Au5Pd5RhTiY3 (P4/mmm) was studied in ML-r2SCAN meta-GGA, where its imaginary dielectric function ε_2 (interband only) at 0.75 eV equals 31.6.
Within ML-r2SCAN meta-GGA, InSc2Si (P21/m) is found to have an imaginary dielectric function ε_2 (interband only) at 0.75 eV of 28.1.
CuIrAl2 (Cmcm) was studied in ML-r2SCAN meta-GGA, where its imaginary dielectric function ε_2 (interband only) at 0.75 eV equals 21.9.
Within ML-r2SCAN+rVV10, Ni2SiSr2 (R-3m) is found to have an imaginary dielectric function ε_2 (interband only) at 0.75 eV of 16.6.
Within ML-r2SCAN meta-GGA, Ta3TiV6Ge4 (Cmmm) is found to have an imaginary dielectric function ε_2 (interband only) at 0.75 eV of 48.7.
Within ML-r2SCAN meta-GGA, CuInSr (P-62m) is found to have an imaginary dielectric function ε_2 (interband only) at 0.75 eV of 41.1.
Within ML-r2SCAN meta-GGA, Ag2In2O (P-3m1) is found to have an imaginary dielectric function ε_2 (interband only) at 0.75 eV of 21.2.
Within ML-r2SCAN meta-GGA, Ba2In5Pt3 (Ibam) is found to have an imaginary dielectric function ε_2 (interband only) at 0.75 eV of 49.9.
Cr6In3Ni2P2O26 (P42/mnm) was studied in ML-r2SCAN+U, where its imaginary dielectric function ε_2 (interband only) at 0.75 eV equals 6.0.
Al8CrNi8Zn7 (P-1) was studied in ML-r2SCAN meta-GGA, where its imaginary dielectric function ε_2 (interband only) at 0.75 eV equals 52.
Within ML-r2SCAN+rVV10, Bi4In3Zn4 (Immm) is found to have an imaginary dielectric function ε_2 (interband only) at 0.75 eV of 81.
InSn4Sr2Zn3 (P-4m2) was studied in ML-r2SCAN meta-GGA, where its imaginary dielectric function ε_2 (interband only) at 0.75 eV equals 16.6.
BrCs2Zn (Cmcm) was studied in ML-r2SCAN+rVV10, where its imaginary dielectric function ε_2 (interband only) at 0.75 eV equals 5.11.
Within ML-r2SCAN meta-GGA, CuMg4Ru (Cm) is found to have an imaginary dielectric function ε_2 (interband only) at 0.75 eV of 47.0.
Within ML-r2SCAN meta-GGA, Ge2Hf4SSe (P-6m2) is found to have an imaginary dielectric function ε_2 (interband only) at 0.75 eV of 36.5.
MgCu (R-3m) was studied in ML-r2SCAN+rVV10, where its imaginary dielectric function ε_2 (interband only) at 0.75 eV equals 34.5.
Within ML-r2SCAN+U, Cu6FeS8 (Fm-3m) is found to have an imaginary dielectric function ε_2 (interband only) at 0.75 eV of 22.6.
Within ML-r2SCAN meta-GGA, Au3Cu4 (R-3m) is found to have an imaginary dielectric function ε_2 (interband only) at 0.75 eV of 24.5.
Al3B2Ge (P63/mmc) was studied in ML-r2SCAN meta-GGA, where its imaginary dielectric function ε_2 (interband only) at 0.75 eV equals 25.1.
Within ML-r2SCAN meta-GGA, Fe2GaGe (I4/mmm) is found to have an imaginary dielectric function ε_2 (interband only) at 0.75 eV of 31.3.
InSiSn4 (Immm) was studied in ML-r2SCAN meta-GGA, where its imaginary dielectric function ε_2 (interband only) at 0.75 eV equals 73.
Ga6La2Mg (P6/mmm) was studied in ML-r2SCAN meta-GGA, where its imaginary dielectric function ε_2 (interband only) at 0.75 eV equals 25.4.
Within ML-r2SCAN meta-GGA, Ba6Ir2PdRu (R3) is found to have an imaginary dielectric function ε_2 (interband only) at 0.75 eV of 19.7.
Within ML-r2SCAN meta-GGA, Ca2Ge2Sn (Cmmm) is found to have an imaginary dielectric function ε_2 (interband only) at 0.75 eV of 22.4.